These calculated values have been blurred a little, so none is exact.

Within the approximate HSE06 approximation, the binding energy (positive if they attract) (between neutral defects) for the (Va_O + Va_O) complex in monoclinic zirconium oxide takes the value about 0.44 eV.
In the approximate HSE06 description of the (Ca_Zr + Sr_Zr) complex in monoclinic zirconium oxide (P2₁/c) (remark: the host may rearrange around Ca_Zr–Sr_Zr(0); the host may rearrange around Ca_Zr(0); the host may rearrange around Sr_Zr(0)), the binding energy (positive if they attract) (between neutral defects) is about 1.19 eV.
With the approximate HSE06 functional, the binding energy (positive if they attract) (between neutral defects) for the (Al_Si + O_C) complex in 3C-silicon carbide (F4̄3m) (remark: Al_Si(0) may not be converged) works out to 3.41 eV.
The binding energy (positive if they attract) (between neutral defects) obtained with approximate HSE06 for the (O_N + Hᵢ) complex in wurtzite gallium(III) nitride (P6₃mc) is 1.77 eV.
The entry for the (Te_Sb + Zn_Ga) complex in zinc-blende gallium antimonide (F4̄3m) records the approximate HSE06 binding energy (positive if they attract) (between neutral defects) as 1.46 eV.
In the case of the (Al_Zn + Va_Zn) complex in zinc-blende ZnS (F4̄3m), the binding energy (positive if they attract) (between neutral defects) from approximate HSE06 is 2.95 eV.
